Rough figures, taken from calculations and perturbed at random

Lu on Hf's site next to Sr on Hf's site in monoclinic HfO2 (space group P21/c) was studied in approximate hybrid DFT (HSE06) (remark: the host may rearrange around Lu_Hf–Sr_Hf(0); the host may rearrange around Lu_Hf–Sr_Hf(-1)), where its (0/-1) defect level above the top of the valence band equals 1.14 eV.